Estimates for ideal, clean interfaces

crystal; theory; remark; work of separation [J m⁻²]
Ti (0001) [P6_3/mmc] with a Pd3Te2 (021) [Cmcm] overlayer; ML-r2SCAN+rVV10; -; 3.76
YIr2 (111) [Fd-3m] with a TiSb2 (112) [I4/mcm] overlayer; ML-r2SCAN+rVV10; -; 3.35
SrTa4O11 (10-12) [P6_322] with a Sn (110) [I4_1/amd] overlayer; ML-r2SCAN+rVV10; this method failed a lab check: work of separation; 0.93
HfO2 (111) [Fm-3m] with an Al4CO4 (110) [Cmc2_1] overlayer; ML-r2SCAN+rVV10; -; 1.33
Cu2ZnGeTe4 (100) [I-4] with a TaS2 (0001) [P6_3/mmc] overlayer; ML-r2SCAN+rVV10; this method failed a lab check: work of separation; 0.2
Sr3Ti2O7 (001) [I4/mmm] with an YScO3 (001) [Pnma] overlayer; ML-r2SCAN+rVV10; -; 1.06
Ru (0001) [P6_3/mmc] with a NbAu2 (10-11) [P6/mmm] overlayer; ML-r2SCAN+rVV10; -; 4.24
InSb (100) [F-43m] with a CaTi2O4 (001) [Cmcm] overlayer; ML-r2SCAN+rVV10; this method failed a lab check: work of separation; 1.3